Surrogate-model predictions

Compound & Space group & Case & Functional & Remark & Result \\
\hline
ordered Hf$_{0.5}$Zr$_{0.5}$O$_{2}$ & No. 7 & Al$_{\mathrm{Zr}}$–V$_{\mathrm{Zr}}$ complex, ordered alloy structure & ML-estimated hybrid DFT (HSE06) & shallow levels aren't counted & charge-state transition level (0/-) under the CBM 4.37 eV \\
o-hafnia & No. 29 & La$_{\mathrm{Hf}}$–K$_{\mathrm{i}}$ complex & ML-estimated hybrid DFT (HSE06) & shallow levels aren't counted & charge-state transition level (0/2-) under the CBM 0.39 eV \\